Estimated by a model fitted to DFT

film of ZrTe(10-11) [P-6m2] on Cr₃C₂(001) [Pnma] | ML-estimated r2SCAN+rVV10 | work of separation: 3.2 J m-2
film of BaMg₂Sb₂(10-11) [P-3m1] on MgSb₂O₆(100) [P4₂/mnm] | ML-estimated r2SCAN+rVV10 | work of separation: 1 J m-2